Machine-learning estimates for possibly hypothetical materials (not calculations).

Compound; Symmetry; Method; Remark; Result
AlCaNaSeO6; P312; ML-r²SCAN+rVV10; -; bulk modulus K 123 GPa
MgOsSe4; Pna21; ML-DFT (r2SCAN); -; estimated Eg 0.37 eV
PbPd7In7F37; Pnna; ML-DFT (r2SCAN); -; shear modulus G 22.7 GPa
calcite-type chromium borate(11-20) surface; -; ML-r²SCAN+U; -; VBM depth below vacuum 6.68 eV
amorphous Hf82Si12Ti6 oxide; -; ML-r²SCAN with HSE06's shift; "a learned potential made the glass; this method failed a lab check"; estimated optical band gap Eg from the Tauc plot 4.57 eV
Sc2Rb4S5; P-1; ML-r²SCAN and r²SCAN+rVV10; -; high-frequency dielectric constant 3.54
amorphous antimony-tellurium-selenium (37 at.% Sb, 21 at.% Te and 42 at.% Se); -; ML-r²SCAN+rVV10; a learned potential made the glass; formation energy relative to the pure elements -0.12 eV/atom
amorphous hafnium-antimony-selenium-sulfur (28 at.% Hf, 20 at.% Sb, 38 at.% Se and 14 at.% S); -; ML-DFT (r2SCAN); a learned potential made the glass; static relative permittivity εr 22.9